Estimated by a model fitted to DFT

compound & method & remark & result \\
\hline
NbRu(101) deposited on IrO₂(100) & ML-predicted r²SCAN+rVV10 & - & interface separation energy 4.89 J/m2 \\
Pt(111)/Y₂Si₂O₇(111) interface & ML-predicted r²SCAN+rVV10 & this method failed a lab check: a work of adhesion's change between two substrates & work of interfacial separation per unit area 0.95 J/m2 \\
P21/c TaON(100) on C2/c ZnSiO3(110) & ML-predicted r²SCAN+rVV10 & - & interface separation energy 1.3 J/m2 \\
C2/m TaSb2(20-1) on Fm-3m ZrN(100) & ML-predicted r²SCAN+rVV10 & - & interface separation energy 1.59 J/m2 \\
P6/mmm YCu5(10-10) on P21 HfZrO4(001) [ferroelectric hafnia (100)] & ML-predicted r²SCAN+rVV10 & this method failed a lab check: work of separation & interface separation energy 1.8 J/m2 \\
Im-3m Na(100) on P-3m1 Ti2O(10-10) & ML-predicted r²SCAN+rVV10 & - & interface separation energy 1.17 J/m2 \\
Ce(111)/V-ended V₃Si(001) interface & ML-predicted r²SCAN+rVV10 & this method has passed no lab check, and failed one on pairs that react & work of interfacial separation per unit area 3.17 J/m2 \\
Nb(110) deposited on CaSnF₆(011̄2) & ML-predicted r²SCAN+rVV10 & this method failed a lab check: work of separation & interface separation energy 1.8 J/m2 \\
BaNb₄O₆(100) deposited on ThP(100) & ML-predicted r²SCAN+rVV10 & - & interface separation energy 2.35 J/m2 \\
Ta(110) deposited on YGe(001) & ML-predicted r²SCAN+rVV10 & - & interface separation energy 2.89 J/m2 \\
PdAs₂(100) deposited on TiC(100) & ML-predicted r²SCAN+rVV10 & - & interface separation energy 1.77 J/m2 \\
TiSe₂(0001) deposited on Ti₂GaN(101̄0) & ML-predicted r²SCAN+rVV10 & - & interface separation energy 0.98 J/m2 \\